Estimates for ideal, clean interfaces

crystal, method, remark, ideal work of separation (W_sep) [J/m²]
RhSi(100)/MnF₂(100) stack, surrogate r2SCAN+rVV10, this method failed a lab check: work of separation, 0.63
Cu₂ZnGeTe₄(100)/ZnIn₂Se₄(100) stack, surrogate r2SCAN+rVV10, -, 1.02
Fm-3m TaN(100) on Fm-3m Ir(110), surrogate r2SCAN+rVV10, -, 4.52
I-42d CuGaSe2(110) on R3c BiFeO3(11-20), surrogate r2SCAN+rVV10, -, 1.22
Li₂Te(111)/rhombohedral MoS₂(0001) stack, surrogate r2SCAN+rVV10, -, 0.25
CaCN₂(011̄2)/ZnSnP₂(100) stack, surrogate r2SCAN+rVV10, -, 0.28
NbAs₂(201̄)/ZrSi₂(010) stack, surrogate r2SCAN+rVV10, -, 2.9
P-6m2 WC(10-10) on Pm-3m PrHg(111), surrogate r2SCAN+rVV10, -, 2.97
MgF₂(110)/SrZnF₄(101) stack, surrogate r2SCAN+rVV10, -, 0.97
WC(112̄0)/AgLaOS(001) stack, surrogate r2SCAN+rVV10, this method failed a lab check: work of separation, 2.15
AgCl(100)/KF(100) stack, surrogate r2SCAN+rVV10, -, 0.42
ThN(111)/hexagonal GaN(0001)A stack, surrogate r2SCAN+rVV10, this method failed a lab check: work of separation, 4.27